Approximate values: calculated results with some random noise added.

Q: What is the approximate r2SCAN (VASP, relaxed) segregation energy relative to the bulk for Sn for Ge in the film (site 1, with 4 Ni and 2 Si as neighbours) at a contact of amorphous Ni0.50(Si,Ge)0.50 on Si0.5Ge0.5, sample 2? A: 0.0 eV.
Entry for the Sn-on-Si substitution with 3 Ti, 2 Ge and 1 Si neighbours at the a-Ti0.62(Si,Ge)0.38-on-Si0.5Ge0.5 contact (layer 1, site 1, sample 3): approximate r2SCAN (VASP, relaxed, force limit: 0.1, k points: 4, spin orbit: False) segregation energy relative to the bulk = about -0.37 eV.
The approximate r2SCAN (VASP, relaxed) data give the segregation energy relative to the bulk for Si0.5Ge0.5 contacted by an amorphous Ti0.50(Si,Ge)0.50 film containing antimony on germanium site 11 (adjacent to 5 Ti, 2 Ge and 1 Si, sample 11) as -0.44 eV.
Entry for B substituting for Ge in plane 2 (site 2, 4 Ge neighbors) at the a-Ti0.50Ge0.50/Ge interface, sample 1: approximate r2SCAN (Ansatz, unrelaxed, k points: 2) segregation energy relative to the bulk = about 0.09 eV.
The value we adopt for the approximate r2SCAN (VASP, relaxed, spin orbit: False) segregation energy relative to the bulk of In for Si in plane 2 (site 1, with 4 Si as neighbours) at a contact of amorphous Pt0.50Si0.50 on Si, sample 1 is about -0.28 eV.
Approximate HSE06 with spin–orbit coupling puts the segregation energy relative to the bulk for In for Si in plane 4 (site 1, with 4 Si as neighbours) at a contact of amorphous Ti0.33Si0.67 on Si, sample 2 at -0.2 eV.
Here the segregation energy relative to the bulk for Sb in place of Ge in the film of an a-Ti0.50(Si,Ge)0.50-on-Si0.5Ge0.5 contact (site 20 of wide sample 6, coordination 7 Ti + 1 Ge + 1 Si) is given by approximate r2SCAN (VASP, relaxed, force limit: 0.01, spin orbit: False) as -0.35 eV.
With exchange and correlation described by approximate HSE06 with spin–orbit coupling, the segregation energy relative to the bulk for the B-on-Si substitution with 2 Ti, 2 Ge and 2 Si neighbours at the a-Ti0.33(Si,Ge)0.67-on-Si0.5Ge0.5 contact (layer 1, site 2, sample 4) is -0.61 eV.
For In substituting for Si in plane 4 (site 1, 4 Si neighbors) at the a-Pt0.50Si0.50/Si interface, sample 1, the segregation energy relative to the bulk expected from approximate r2SCAN (VASP, relaxed) is about 0.0 eV.
